Meanwhile, the ML-estimated Young modulus of MgZrNi2Sb2 is 138 GPa. Meanwhile, the ML-estimated thermal conductivity of SmBiRh (space group F-43m) is 0.060 W/(cm K). Meanwhile, the ML-estimated elastic constant C12 of Mg0.9Cd0.1 is 32.8 GPa. Meanwhile, the ML-estimated volume per atom of LuSnF5 is 14.61 Å³ per atom.